Surrogate-model predictions

* I41md TaP(001) on P-421m BaS3(001): ML-predicted r2SCAN+rVV10 (remark: this method failed a lab check: work of separation) W_sep 3.14 J m⁻²
* tetragonal ZnGa2Te4(100) grown on lorándite TlAsS2(001): ML-predicted r2SCAN+rVV10 W_sep 0.28 J m⁻²
* cubic Ca(111) grown on body-centered cubic V(110): ML-predicted r2SCAN+rVV10 W_sep 2.24 J m⁻²
* Cmcm HfSi2(010) on I4/mmm TiGa3(001): ML-predicted r2SCAN+rVV10 W_sep 4.06 J m⁻²
* tetragonal Pd4S(110) grown on β-BiF3(100): ML-predicted r2SCAN+rVV10 (remark: this method failed a lab check: work of separation) W_sep 1.01 J m⁻²
* tetragonal MgSiAs2(001) grown on tetragonal PbClF(001): ML-predicted r2SCAN+rVV10 W_sep 0.49 J m⁻²
* trigonal ZrSe2(0001) grown on α-CaF2(111): ML-predicted r2SCAN+rVV10 W_sep 0.28 J m⁻²
* hexagonal TiB2(10-11) grown on tetragonal CuAl2(211): ML-predicted r2SCAN+rVV10 W_sep 2.86 J m⁻²
* rhombohedral Ni3Se2(10-11) grown on antiferroelectric PbZrO3(001): ML-predicted r2SCAN+rVV10 (remark: this method failed a lab check: work of separation) W_sep 0.9 J m⁻²
* C49 ZrSi2(001) grown on orthorhombic Al4CO4(010): ML-predicted r2SCAN+rVV10 (remark: this method failed a lab check: work of separation) W_sep 0.97 J m⁻²
* hexagonal Ti2AlC(0001) grown on cubic ScS(100): ML-predicted r2SCAN+rVV10 W_sep 2.53 J m⁻²
* orthorhombic Ti3B4(001) grown on cubic La2Hf2O7(110): ML-predicted r2SCAN+rVV10 (remark: this method failed a lab check: work of separation) W_sep 0.92 J m⁻²